Machine-learning estimates, not calculations

estimated r²SCAN+rVV10 run on cubic TaN(100) on a ThSe(100) substrate finished: work of separation = 1.33 J/m²